Zr<sub>2</sub>Se(010) (Pnnm) deposited on CaB<sub>2</sub>O<sub>4</sub>(101) (Pbcn) was studied in ML-r²SCAN+rVV10 (remark: this method failed a lab check), where its work of separation equals 1.11 J m⁻².
β-In0.25Ga1.75O3/β-Al0.5In0.5GaO3 on β-In0.5Ga1.5O3(010) was studied in an ML model of a dielectric-dependent hybrid + SOC (remark: this method failed a lab check), where its VBM of β-In<sub>0.25</sub>Ga<sub>1.75</sub>O<sub>3</sub> relative to β-Al<sub>0.5</sub>In<sub>0.5</sub>GaO<sub>3</sub> equals -0.18 eV.
Si0.71875Ge0.28125/Si0.03125Ge0.96875 on Si0.75Ge0.25(001) was studied in ML-HSE06 + SOC (remark: this method failed a lab check), where its VBM of Si<sub>0.71875</sub>Ge<sub>0.28125</sub> relative to Si<sub>0.03125</sub>Ge<sub>0.96875</sub> equals -0.72 eV.
a Pd(110) contact to ML TiS<sub>3</sub> was studied in ML-r²SCAN+rVV10, where its unrelaxed work of separation W<sub>sep</sub> equals 1.84 J m⁻².